Predictions of a model fitted to DFT for known or invented materials (not first-principles results)

Compound  Space group  System  Theory  Remark  Result
CaNbVO6  P-31c  -  ML-HSE06  -  estimated energy band gap 3.65 eV
InGaP2  No. 122  Si_Ga, growth conditions giving the lowest defect formation energy  ML-r²SCAN with HSE06 band edges  further charges may be stable  formation energy with the Fermi level at midgap 0.09 eV
BaLa2TaO7  P21/c  -  ML-r2SCAN  -  modulus of rigidity 48.2 GPa
CaAu2Ge2  No. 139  -  ML-PBEsol  -  estimated energy band gap 0.00 eV
LaCu2Fe2  No. 129  (112) surface  ML-RPBE  -  adsorption energy of atomic hydrogen at the GGA-RPBE level -0.60 eV
Ag2HgSiTeSe3  Cm  neutral Ag vacancy, Ag-rich  ML-r²SCAN+rVV10  -  formation energy E_f 0.21 eV
As2Cd6YbSe9  No. 2  -  ML-HSE06  -  estimated energy band gap 0.90 eV
Sr4Mg2Ti4BiO15  No. 225  -  ML-r2SCAN  without LO-TO splitting  top zone-centre optical mode 787 cm-1
ZnAlWOx glass (Zn:Al:W = 52:31:17)  -  -  ML-r2SCAN  a learned potential made the glass  static dielectric constant 11.5
a-HfO2 covered by Cr3Zr, with 4.5 interfacial O atoms per nm²  -  -  ML-r2SCAN  a learned potential made the glass; this method failed a lab check  effective work function (EWF) 3.83 eV
Y3Zr3Zn7Ir2Pd5  No. 47  -  ML-r2SCAN  -  formation energy per atom -0.66 eV/atom
hexagonal cadmium(10-10) on a triclinic calcium pyrovanadate (001) substrate  -  -  ML-r²SCAN+rVV10 with HSE06 band edges  this method failed a lab check  electron injection barrier 0.51 eV
monolayer PbI2 on Mo(110)  -  -  ML-r²SCAN+rVV10  -  unrelaxed work of separation W_sep 2.13 J/m^2
β-Al0.75In0.25GaO3/β-AlGaO3 on β-Al0.25In0.5Ga1.25O3(−201)  -  -  an ML model of a dielectric-dependent hybrid + spin-orbit coupling  this method failed a lab check  electron barrier from β-Al0.75In0.25GaO3 into β-AlGaO3 0.22 eV
β-(InxGa1−x)2O3 (x = 0.25)/β-AlGaO3, strained to β-In0.25Ga1.75O3 (−201)  -  -  an ML model of a dielectric-dependent hybrid + spin-orbit coupling  this method failed a lab check  hole barrier from β-In0.5Ga1.5O3 into β-AlGaO3 0.35 eV
interface between TiRu and 6H-SiC(0001)  -  -  ML-r2SCAN  -  areal energy density of the interface 2.33 J/m^2